ML-HSE gives NiCrSi4O12 [C2] a predicted band-gap energy of 2.98 eV.